Approximate values from a learned model for possibly hypothetical materials (not first-principles results):

RhAl3Ca10Sr2O18 (P4/mmm, #123); ML-HSE; estimated E_gap 3.06 eV
CaMo2O2(PO4)2 (Fddd); ML-HSE; estimated E_gap 0.78 eV
AgBr2Cl (Cm, #8); ML-HSE; estimated E_gap 1.46 eV
Ge3Hg2Se5 (C2, #5); ML-HSE; estimated E_gap 1.32 eV
LuAlN2 (P-42c); ML-HSE; estimated E_gap 3.20 eV
NiTeF6 (R-3, #148); ML-HSE; estimated E_gap 4.66 eV
Ru2Ba3LiO9 (Cmcm, #63); ML-HSE; estimated E_gap 0.30 eV
HfK3S3 (C2/m, #12); ML-DD-r2SCANH with spin-orbit coupling; estimated E_gap 1.73 eV